Rough figures, taken from calculations and perturbed at random.

When Nb on Hf's site next to interstitial N in monoclinic HfO2 (P21/c) (remark: Nb_Hf–N_i can rearrange into a lower defect) is treated with approximate r²SCAN, the metastable transition level above valence band (+1/0) is 1.20 eV.
The approximate PBE0 functional places the metastable transition level above valence band (+2/+1) for C incorporated on the O sublattice in hexagonal La2O3 (#164) (remark: the host may rearrange around C_O(+2)) at 3.2 eV.
Modelling a defect pair of Zr incorporated on the Ga sublattice and C incorporated on the O sublattice in β-Ga2O3 with approximate r²SCAN, one finds that the metastable transition level above valence band (+1/0) is about 2.44 eV.
Modelling F on O's site next to interstitial H in cubic Y2O3 (Ia-3) with approximate HSE, one finds that the metastable transition level above valence band (+2/+1) is 4.96 eV.
Question: For a defect pair of Sn incorporated on the Hf sublattice and Ba incorporated on the Hf sublattice in monoclinic HfO2, what is the metastable transition level above valence band (-2/-3) in approximate HSE? Answer: 5.16 eV.
In the approximate r²SCAN description of a defect pair of interstitial O and Mo incorporated on the In sublattice in bixbyite In2O3, the metastable transition level above valence band (+3/+2) is about 0.4 eV.
As for Mg incorporated on the Ti sublattice in rutile O2Ti (remark: sensitive to the host's soft mode), the metastable transition level above valence band (0/-1) with approximate HSE comes out at about 0.02 eV.
Approximate r²SCAN predicts the metastable transition level above valence band (-2/-3) for a defect pair of interstitial H and Sr incorporated on the Hf sublattice in HfO2 (#29) to be about 2.14 eV.
Next is a defect pair of S incorporated on the O sublattice and C incorporated on the O sublattice in monoclinic HfO2 (#14) (remark: C_O–S_O(+6) may not be converged; a level of C_O–S_O may be missing), where approximate HSE puts the metastable transition level above valence band (+6/+5) at 3.08 eV.
In the approximate HSE description of N on O's site next to N on O's site in HfO2 (Pca21), the metastable transition level above valence band (-1/-2) is 2.4 eV.
Going by approximate r²SCAN, the metastable transition level above valence band (-1/-2) for F on O's site next to Y on Zr's site in ZrSiO4 (I41/amd) (remark: the host may rearrange around F_O–Y_Zr(-2)) should be about 4.49 eV.
The metastable transition level above valence band (-1/-2) that approximate PBE0 assigns to a defect pair of Zr incorporated on the Hf sublattice and Ba incorporated on the Hf sublattice in monoclinic HfO2 (#14) is about 2.12 eV.
For the metastable transition level above valence band (+3/+2) for C incorporated on the O sublattice in beta-Ga2O3 (#12), the approximate r²SCAN value is 1.23 eV.
For a defect pair of a Zn vacancy and N incorporated on the O sublattice in GaInO4Zn (#10, an ordered alloy) (remark: the host may rearrange around N_O–v_Zn(+1); the host may rearrange around N_O–v_Zn(0); N_O–v_Zn can rearrange into a lower defect), the approximate r²SCAN metastable transition level above valence band (+1/0) is about 0.82 eV.
With exchange and correlation described by approximate HSE, the metastable transition level above valence band (+5/+4) for a defect pair of interstitial O and Cl incorporated on the O sublattice in baddeleyite (O2Zr) (remark: Cl_O–O_i(+5) has rearranged away from the named sites; the host may rearrange around Cl_O–O_i(+5); Cl_O–O_i(+5) may not be converged) is 0.81 eV.
